Estimates from a network trained on simulations for real and hypothetical materials.

Crystal & Functional & Remark & Predicted Tauc gap [eV] \\
\hline
amorphous Al69Hf15Sc11Si5 oxide & ML-r2SCAN with HSE06's shift & a learned potential made the glass; this method failed a lab check & 6.0 \\
Ga32.6Hf9.7O36.3N21.3 glass & ML-r2SCAN with HSE06's shift & a learned potential made the glass; this method failed a lab check & 3.2 \\
Ga38.3Zr2.4O53.4N5.9 glass & ML-r2SCAN with HSE06's shift & a learned potential made the glass; this method failed a lab check & 3.4 \\
amorphous Ti35Al34Sc18Ta13 oxide & ML-r2SCAN with HSE06's shift & a learned potential made the glass; this method failed a lab check & 4.3 \\